Surrogate-model predictions

surrogate r2SCAN+rVV10 predicts that Nb2Se(100)/Pt(110) has a work of interfacial separation of 3.3 J m-2.
surrogate r2SCAN+rVV10 predicts that NbRu(101)/TiO(001) has a work of interfacial separation of 3.2 J m-2.